Surrogate-model predictions

bixbyite In2O3, nearest-neighbour pair of B on the In sublattice and C on the O sublattice by ML-predicted HSE06 -> pair binding energy for a Fermi level at mid-gap 2.45 eV
zinc-blende ZnS [F-43m], complex of Cl in place of one S atom and a Ge_Zn substitution by estimated HSE06 -> binding energy (positive if they attract) (Cl_S(+1) + Ge_Zn(+2) → Cl_S–Ge_Zn(+3)) -1.2 eV
HfZrO4 [Pc], In on Zr's site next to interstitial K, an ordered alloy by surrogate HSE06 -> binding energy (positive if they attract) (In_Zr(-1) + K_i(+1) → In_Zr–K_i(0)) 0.4 eV
Pt [Fm-3m], S_Pt–V_Pt complex, fcc by estimated r2SCAN -> long-range migration barrier 0.91 eV
4H-SiC, In on Si's site next to O on C's site by ML-predicted HSE06 (remark: shallow levels aren't counted) -> E(+1/0) − E_VBM 2.58 eV
monoclinic HfO2 [P21/c], single As atom replacing O with an extra F atom between lattice sites as its nearest neighbour by ML-estimated HSE06 -> binding energy of the pair in charge state +4 2.61 eV
zinc-blende GaAs [F-43m], Hf_Ga-Ga_i complex by ML-predicted HSE06 -> complex binding energy, Hf_Ga(+1) + Ga_i(+3) → Hf_Ga–Ga_i(+4) -0.74 eV
diamond-cubic Ge [Fd-3m], C on Ge's site next to interstitial vanadium (V, which isn't a vacancy) by ML-predicted HSE06 (remark: shallow levels aren't counted) -> E(0/+) - E_VBM 0.49 eV
wurtzite AlN [P63mc], nearest-neighbour configuration of Zr occupying one Al site and substitutional Sr on the Al site by ML-HSE06 -> binding energy of the complex formed via Sr_Al(+1) + Zr_Al(+1) → Sr_Al–Zr_Al(+2) -0.08 eV
silicon, nearest-neighbor pair of a lutetium atom occupying a silicon site and a boron atom occupying a silicon site by ML-HSE06 (remark: shallow levels aren't counted) -> +1/0 thermodynamic level (from VBM) 0.12 eV
bixbyite Sc2O3, complex of substitutional Re on the Sc sublattice and W at a Sc site by ML-estimated HSE06 -> pair binding energy (Re_Sc(-1) + W_Sc(-1) → Re_Sc–W_Sc(-2)) 1.09 eV
rock-salt MgO, Y on Mg's site next to interstitial K by ML-estimated HSE06 -> binding energy (attraction positive) for Y_Mg(0) + K_i(+1) → Y_Mg–K_i(+1) 0.07 eV
cubic Y2O3 [Ia-3], Al on Y's site next to S on O's site by ML-predicted HSE06 (remark: shallow levels aren't counted) -> transition level above valence band (+2/0) 1.97 eV
cubic GaP, B at a Ga site next to a Mn_i interstitial by ML-HSE06 -> equilibrium binding energy at mid-gap 0.41 eV
α-Al2O3, W on Al's site next to interstitial O by ML-estimated HSE06 -> binding energy of the +3 complex 0.09 eV
rhombohedral LaAlO3, F_O substitution paired with lithium replacing an aluminum atom by ML-HSE06 -> binding energy (positive if they attract) (F_O(+1) + Li_Al(-2) → F_O–Li_Al(-1)) 0.84 eV